Properties predicted by machine learning for possibly hypothetical materials:

ML-DFT-r2SCAN run on La1 Mg1 N2 Rh2 [P-4m2] finished: absorptive part of the interband relative permittivity at 1.25 eV = 14
ML-DFT-r2SCAN run on B6 Ca1 Cu1 [P4/mmm] finished: absorptive part of the interband relative permittivity at 1.25 eV = 8
ML-DFT-r2SCAN run on Co1 Rh6 Y2 [Cmmm] finished: absorptive part of the interband relative permittivity at 1.25 eV = 46
ML-DFT-r2SCAN run on Ag7 Ba2 La4 Pd1 W6 [P-4m2] finished: absorptive part of the interband relative permittivity at 1.25 eV = 27
ML-DFT-r2SCAN run on Mn1 Ni4 Si1 [C2/m] finished: absorptive part of the interband relative permittivity at 1.25 eV = 35
ML-DFT-r2SCAN run on Au4 In6 Pd22 Pt3 [I4/mmm] finished: absorptive part of the interband relative permittivity at 1.25 eV = 36
ML-DFT-r2SCAN run on ZrTaAu [P4/nmm] finished: absorptive part of the interband relative permittivity at 1.25 eV = 21
ML-DFT-r2SCAN run on LaPdCu4 [P-6m2] finished: absorptive part of the interband relative permittivity at 1.25 eV = 23
ML-DFT-r2SCAN run on Al5 Ca2 In5 [Pma2] finished: absorptive part of the interband relative permittivity at 1.25 eV = 48
ML-DFT-r2SCAN run on Ca4 Sn3 Zn1 [R-3m] finished: absorptive part of the interband relative permittivity at 1.25 eV = 22
ML-DFT-r2SCAN run on Ba4TaGa2Au10 [I4mm] finished: absorptive part of the interband relative permittivity at 1.25 eV = 23
ML-DFT-r2SCAN run on YRh5Mg [P4/mmm] finished: absorptive part of the interband relative permittivity at 1.25 eV = 44
ML-DFT-r2SCAN run on S6 Sb2 Ta9 [P-62m] finished: absorptive part of the interband relative permittivity at 1.25 eV = 22
ML-DFT-r2SCAN run on Al8 Ca3 Ge1 La1 Ni2 Si3 [P2₁/c] finished: absorptive part of the interband relative permittivity at 1.25 eV = 22
ML-r2SCAN+rVV10 run on Bi3 Ho2 In3 [Pmmm] finished: absorptive part of the interband relative permittivity at 1.25 eV = 38
ML-DFT-r2SCAN run on Ga1 Ge1 Pt1 [F-43m] finished: absorptive part of the interband relative permittivity at 1.25 eV = 18
ML-r2SCAN+rVV10 run on Ag2PdSnTe4 [I-42m] finished: absorptive part of the interband relative permittivity at 1.25 eV = 10
ML-DFT-r2SCAN run on SrMg2CSn [I4mm] finished: absorptive part of the interband relative permittivity at 1.25 eV = 10
ML-DFT-r2SCAN run on Al8 Ga2 V1 [C2/m] finished: absorptive part of the interband relative permittivity at 1.25 eV = 63
ML-DFT-r2SCAN run on La2Co2NiSi6 [Cmmm] finished: absorptive part of the interband relative permittivity at 1.25 eV = 21
ML-DFT-r2SCAN run on Dy2O2I [Cmcm] finished: absorptive part of the interband relative permittivity at 1.25 eV = 3.1
ML-DFT-r2SCAN run on Au8 Hf1 In12 Os4 Ti3 Zr8 [Cmmm] finished: absorptive part of the interband relative permittivity at 1.25 eV = 32
ML-DFT-r2SCAN run on Au1 W1 Zr2 [P4/mmm] finished: absorptive part of the interband relative permittivity at 1.25 eV = 24
ML-DFT-r2SCAN run on Au17 Mn1 Pd4 Te8 [R-3c] finished: absorptive part of the interband relative permittivity at 1.25 eV = 24
ML-DFT-r2SCAN run on Ac3 Ga5 O14 Ta1 [P321] finished: absorptive part of the interband relative permittivity at 1.25 eV = 0.6
ML-DFT-r2SCAN run on InTi2 [I4/mmm] finished: absorptive part of the interband relative permittivity at 1.25 eV = 29
ML-DFT-r2SCAN run on Ir6 Mg1 Sb1 [P4/mmm] finished: absorptive part of the interband relative permittivity at 1.25 eV = 41
ML-DFT-r2SCAN run on Au8 Ba1 Pd4 [I4/mmm] finished: absorptive part of the interband relative permittivity at 1.25 eV = 23
ML-DFT-r2SCAN run on HfAl4Zn2In [P4/mmm] finished: absorptive part of the interband relative permittivity at 1.25 eV = 45
ML-DFT-r2SCAN run on Bi2 Cu1 La1 Si1 [I4mm] finished: absorptive part of the interband relative permittivity at 1.25 eV = 31
ML-DFT-r2SCAN run on La2 Ru1 Si1 [Amm2] finished: absorptive part of the interband relative permittivity at 1.25 eV = 33
ML-DFT-r2SCAN run on CuCo [Fd-3m] finished: absorptive part of the interband relative permittivity at 1.25 eV = 24